Machine-learning estimates, not calculations

Task: estimate the ML-estimated r²SCAN+rVV10 result for MgS(100) [Fm-3m] with a LaPt₂(100) [Fd-3m] overlayer (remark: this method failed a lab check: work of separation).
Answer: work of separation W_sep 1.03 J/m2

Q: What does ML-estimated r²SCAN+rVV10 give for BaMg₂P₂(0001) [P-3m1] with a Cu₂HgGeS₄(110) [I-42m] overlayer?
A: The work of separation W_sep is 0.93 J/m2.

Task: estimate the ML-estimated r²SCAN+rVV10 result for PdAs₂(100) [Pa-3] with a Cu(111) [Fm-3m] overlayer.
Answer: work of separation W_sep 2.24 J/m2

Q: What does ML-estimated r²SCAN+rVV10 give for Li₂AgSb(100) [F-43m] with a MoO₂(100) [P4₂/mnm] overlayer (remark: this method failed a lab check: work of separation)?
A: The work of separation W_sep is 1.16 J/m2.

Q: What does ML-estimated r²SCAN+rVV10 give for ZnO(10-10) [P6₃mc] with a Zr₅Al₃C(10-11) [P6₃/mcm] overlayer (remark: this method failed a lab check: work of separation)?
A: The work of separation W_sep is 2.47 J/m2.

Q: What does ML-estimated r²SCAN+rVV10 give for I4/mmm Pa(101) on P-3m1 TiSe2(0001)?
A: The work of separation W_sep is 2.97 J/m2.

Task: estimate the ML-estimated r²SCAN+rVV10 result for YSi₂(11-20) [P6/mmm] with a ZrPtGe(001) [Pnma] overlayer.
Answer: work of separation W_sep 2.8 J/m2

Q: What does ML-estimated r²SCAN+rVV10 give for Pm-3m VTc(110) on R3c BiAlO3(11-20) (remark: this method failed a lab check: work of separation)?
A: The work of separation W_sep is 3.42 J/m2.

Q: What does ML-estimated r²SCAN+rVV10 give for La₂O₂S(01-11) [P-3m1] with a BiI₃(01-12) [R-3] overlayer?
A: The work of separation W_sep is 0.49 J/m2.

Q: What does ML-estimated r²SCAN+rVV10 give for SiC(110) [F-43m] with a ThIr₅(10-10) [P6/mmm] overlayer (remark: this method failed a lab check: work of separation)?
A: The work of separation W_sep is 3.78 J/m2.

Task: estimate the ML-estimated r²SCAN+rVV10 result for LuN(100) [Fm-3m] with a TlF(100) [Pbcm] overlayer.
Answer: work of separation W_sep 0.61 J/m2

Task: estimate the ML-estimated r²SCAN+rVV10 result for CsH(100) [Fm-3m] with a ThIr₅(0001) [P6/mmm] overlayer (remark: this method failed a lab check: work of separation).
Answer: work of separation W_sep 1.88 J/m2

Q: What does ML-estimated r²SCAN+rVV10 give for GaN(100) [F-43m] with a ScSb(100) [Fm-3m] overlayer (remark: this method failed a lab check: work of separation)?
A: The work of separation W_sep is 2.39 J/m2.

Q: What does ML-estimated r²SCAN+rVV10 give for CuFeO₂(01-12) [R-3m] with a NaBr(100) [Fm-3m] overlayer?
A: The work of separation W_sep is 0.4 J/m2.

Task: estimate the ML-estimated r²SCAN+rVV10 result for the Pt(001)/CoO-terminated PtCoO₂(01−11) (delafossite type) interface (remark: this method has passed no lab check, and failed one on pairs that react).
Answer: work of separation W_sep 2.87 J/m2

Q: What does ML-estimated r²SCAN+rVV10 give for SrGeTeO₆(11-22) [P312] with an YbSi₂(10-11) [P6/mmm] overlayer (remark: this method failed a lab check: work of separation)?
A: The work of separation W_sep is 1.99 J/m2.

Q: What does ML-estimated r²SCAN+rVV10 give for PbSe(100) [Fm-3m] with a Ba₂ZrO₄(001) [I4/mmm] overlayer?
A: The work of separation W_sep is 0.9 J/m2.

Task: estimate the ML-estimated r²SCAN+rVV10 result for the CuAu(101)/Ta₂O₅(111) (B-type pentoxide type) interface (remark: this method failed a lab check: a work of adhesion's change between two substrates).
Answer: work of separation W_sep 0.68 J/m2

Q: What does ML-estimated r²SCAN+rVV10 give for NdSb(100) [Fm-3m] with a Na(110) [Im-3m] overlayer?
A: The work of separation W_sep is 0.58 J/m2.

Task: estimate the ML-estimated r²SCAN+rVV10 result for SrN₂O₆(110) [Pa-3] with a ZrRh₃(110) [Pm-3m] overlayer (remark: this method failed a lab check: work of separation).
Answer: work of separation W_sep 2.14 J/m2

Q: What does ML-estimated r²SCAN+rVV10 give for YTaO₄(010) [P2/c] with a BaBiO₃(10-1) [C2/m] overlayer?
A: The work of separation W_sep is 1 J/m2.

Task: estimate the ML-estimated r²SCAN+rVV10 result for V₅Si₃(100) [I4/mcm] with a Fe(100) [Im-3m] overlayer.
Answer: work of separation W_sep 4.79 J/m2

Task: estimate the ML-estimated r²SCAN+rVV10 result for LaP(100) [Fm-3m] with an YNi₂(110) [Fd-3m] overlayer (remark: this method failed a lab check: work of separation).
Answer: work of separation W_sep 2.23 J/m2

Task: estimate the ML-estimated r²SCAN+rVV10 result for Ru(10-11) [P6₃/mmc] with a RuB₂(001) [Pmmn] overlayer.
Answer: work of separation W_sep 4.44 J/m2

Q: What does ML-estimated r²SCAN+rVV10 give for Sr₂TiO₄(001) [I4/mmm] with a BaSrTi₂O₆(110) [I4mm] [perovskite (100)] overlayer?
A: The work of separation W_sep is 2.97 J/m2.

Task: estimate the ML-estimated r²SCAN+rVV10 result for the AgMg(110)/SiC(110) (zinc blende structure) interface (remark: this method failed its lab check).
Answer: work of separation W_sep 2.02 J/m2

Task: estimate the ML-estimated r²SCAN+rVV10 result for CoPt(001) [P4/mmm] with a Rh₂P(111) [Fm-3m] overlayer.
Answer: work of separation W_sep 3.04 J/m2

Task: estimate the ML-estimated r²SCAN+rVV10 result for SiO₂(001) [I-42d] with a TlBr(100) [Pm-3m] overlayer.
Answer: work of separation W_sep 0.49 J/m2

Task: estimate the ML-estimated r²SCAN+rVV10 result for CaMg₂As₂(0001) [P-3m1] with a NiTiO₃(0001) [R-3] overlayer.
Answer: work of separation W_sep 1.61 J/m2

Task: estimate the ML-estimated r²SCAN+rVV10 result for CaTe(100) [Fm-3m] with a Ca(100) [Fm-3m] overlayer (remark: this method failed a lab check: work of separation).
Answer: work of separation W_sep 0.55 J/m2

Q: What does ML-estimated r²SCAN+rVV10 give for P63mc GaN(10-10) on Pna21 MgSiN2(010)?
A: The work of separation W_sep is 1.75 J/m2.

Task: estimate the ML-estimated r²SCAN+rVV10 result for 4H SiC(11-20) with a NbGa₃(112) [I4/mmm] overlayer (remark: this method failed a lab check: work of separation).
Answer: work of separation W_sep 2.61 J/m2